Predictions of a model fitted to DFT for known or invented materials.

| Crystal | Symmetry | Case | Method | Remark | Result |
|---|---|---|---|---|---|
| Hf2S3 | Fddd | (001) surface | ML-r²SCAN | - | work function φ 3.74 eV |
| Ta2V2InTe6Se2 | Cm, no. 8 | - | ML-r2SCAN and r2SCAN+rVV10 | - | clamped-ion dielectric permittivity ε(∞) 14.3 |
| Hg3IrO6 (11-23) | R-3c, no. 167 | - | ML-r2SCAN+U+rVV10 | - | valence band maximum below the vacuum level 6.41 eV |
| CaPtGaH2 | P63/mmc, no. 194 | neutral missing calcium atom, Ca-rich conditions | ML-r²SCAN | - | E_form 3.39 eV |
| SrZn15S16 | P3m1, no. 156 | - | ML-r²SCAN | - | electronic part of the relative permittivity at the r²SCAN level 5.37 |
| D0a TaNi3 (010) deposited on tetragonal TaAs (103) | - | - | ML-r2SCAN+rVV10 | this method failed a lab check | work of separation W_sep 3.69 J m⁻² |
| Zr3Zn2In | P42/mnm, no. 136 | - | ML-r²SCAN | - | plasma energy ħω_p 2.96 eV |
| CePt2Sn3 | Pbcm | (101) surface | ML-r²SCAN | - | surface energy σ 0.90 J m⁻² |
| Er3BeCrS7 | P63 | neutral Er vacancy, Er-rich | ML-r2SCAN+rVV10 | - | E_form 8.23 eV |
| Fr3Ni5Ir2Cl19 (11-22) | P312, no. 149 | - | ML-r2SCAN+U+rVV10 | - | surface energy σ 0.36 J m⁻² |
| FrCsMgInH2Br7 | P21/c, no. 14 | - | ML-HSE | - | estimated electronic band gap 3.87 eV |
| Ba3Ca3Mo2N8 (101) | P212121, no. 19 | - | ML-r²SCAN | - | surface energy σ 0.86 J m⁻² |
| tetragonal BaS3 (100) deposited on C49 ZrSi2 (010) | - | - | ML-r2SCAN+rVV10 | this method failed a lab check | work of separation W_sep 2.27 J m⁻² |
| Zr2Cr6Ru3S16 | C2/m, no. 12 | - | ML-r2SCAN+rVV10 | - | formation energy -1.06 eV atom⁻¹ |
| TiN (110)–1L-h-BN interface | - | - | ML-r2SCAN+rVV10 with HSE06 band edges | this method failed a lab check | Schottky barrier to the conduction band 1.42 eV |
| β-Al0.75In0.25GaO3/β-Al1.25In0.25Ga0.5O3 heterostructure grown on β-Al2O3(010) | - | - | an ML model of a dielectric-dependent hybrid+SOC | this method failed a lab check | conduction band offset (β-Al1.25In0.25Ga0.5O3 relative to β-Al0.75In0.25GaO3) 0.25 eV |